Surrogate-model predictions

According to surrogate HSE06, a complex of a Be_Al substitution and a Fe atom occupying an Al site in α-Al2O3 (remark: shallow levels aren't counted) has a ε(-2/-3) referenced to the valence band edge of 7.97 eV. At the ML-predicted HSE06 level, Ge on B's site next to interstitial H in BN in F-43m shows a E_B (neutral) of 3.48 eV. According to ML-estimated HSE06, a complex of a carbon atom occupying an aluminum site and a Cu_i interstitial in zinc-blende AlAs in F-43m (remark: shallow levels aren't counted) has a thermodynamic +2/0 level above the valence band of 0.96 eV. According to ML-HSE06, an As atom occupying a Si lattice site complexed with a vanadium interstitial in 3C-SiC in F-43m, cubic (remark: shallow levels aren't counted) has an ε(+/0) − Ev of 1.98 eV. At the ML-estimated HSE06 level, a complex of Ta substituting for Hf and W substituting for Hf in polar orthorhombic HfO2 in Pca21 (remark: shallow levels aren't counted) shows a ε(+1/0) above the valence band maximum of 4.59 eV. According to ML-predicted HSE06, an extra, interstitial F atom paired with a Ga interstitial in wurtzite GaN (remark: shallow levels aren't counted) has a position of the +2/0 level above the VBM of 2.57 eV. At the ML-predicted HSE06 level, a complex of an interstitial Cl atom and one Al atom in place of a host W atom at nearest-neighbour separation in bulk 2H-WSe2 (remark: shallow levels aren't counted) shows a ε(-1/-2) above the valence band maximum of 0.63 eV. At the surrogate HSE06 level, a defect pair of hydrogen in an interstitial position and vanadium in an interstitial position in diamond (C) shows a binding energy (positive if they attract) (Fermi level at mid-gap) of 2.91 eV. According to ML-predicted HSE06, Si substituting for Cu and F at a site normally held by O side by side in cuprite Cu2O has a binding energy for F_O(+1) + Si_Cu(+1) → F_O–Si_Cu(+2) of -0.6 eV. According to ML-estimated HSE06, W on Ga's site next to interstitial Li in β-Ga2O3 has a binding energy of the +3 complex of -0.7 eV. According to surrogate HSE06, the first-neighbour pair formed by the C-on-Al substitution and substitutional Mo on the Al site in wurtzite AlN has a pair binding energy at total charge +4 of -0.63 eV. According to ML-estimated r2SCAN, the +6 state of the Mo interstitial in anatase TiO2 has a diffusion barrier of 2.28 eV. At the estimated HSE06 level, a vacancy of Si next to interstitial Mn in diamond cubic Si in Fd-3m shows a Fermi-level-dependent binding energy at mid-gap of 2.72 eV. According to ML-estimated HSE06, a nearest-neighbor pair of a Fe_i interstitial and substitutional Cd on the Si sublattice in alpha-quartz SiO2 in P3221 (remark: shallow levels aren't counted) has a ε(+1/0) referenced to the valence band edge of 2.2 eV. At the surrogate HSE06 level, a complex of carbon at a nitrogen site and magnesium in place of one silicon atom in β-Si3N4 (remark: shallow levels aren't counted) shows a (+1/0) level measured from the valence band maximum of 1.23 eV. According to surrogate HSE06, a beryllium atom at an interstitial site beside chlorine at an oxygen site in monoclinic ZrO2 (remark: shallow levels aren't counted) has a CBM-referenced depth of ε(0/-1) of 0.35 eV. At the estimated HSE06 level, Be substituting for Mo and a single N atom replacing S on neighbouring sites in 2H-MoS2 in P63/mmc shows an equilibrium binding energy at the conduction band's bottom of -1.1 eV. At the ML-HSE06 level, a pair made of the vanadium interstitial and In-site Mo in zinc-blende indium monophosphide in #216 shows an E<sub>b</sub> (isolated defects minus complex) for Mo<sub>In</sub><sup>+</sup> + vanadium<sub>i</sub><sup>2+</sup> ⇌ (Mo<sub>In</sub>-vanadium<sub>i</sub>)<sup>3+</sup> of 0.02 eV. According to ML-estimated HSE06, P occupying one La site with the Y-on-La substitution as its nearest neighbour in hexagonal La2O3 (remark: shallow levels aren't counted) has a ε(-2/-3) measured down from the conduction band edge of 0.53 eV. According to ML-estimated HSE06, the +3 state of the N interstitial in YOF in R-3m (rhombohedral) has a migration barrier of 1.35 eV. At the ML-estimated HSE06 level, an extra H atom between lattice sites next to Be occupying one Ga site in cubic GaAs shows a binding energy associated with Be_Ga(-1) + H_i(-1) → Be_Ga–H_i(-2) of -0.12 eV. According to surrogate HSE06, the 1NN complex of a single C atom replacing Sn with Y substituting for Sn in rutile SnO2 in P42/mnm has a fixed-charge binding energy for C_Sn(0) + Y_Sn(0) → C_Sn–Y_Sn(0) of 1.43 eV. According to ML-HSE06, silver in place of one zinc atom next to niobium substituting for gallium in crystalline InGaZnO4, with Ga and Zn ordered in rows (remark: shallow levels aren't counted) has a charge transition level (+2/+1) below the conduction band minimum of 2.63 eV. At the estimated r2SCAN level, mobile interstitial Be in the +2 charge state in zinc-blende GaP shows a migration barrier of 0.83 eV.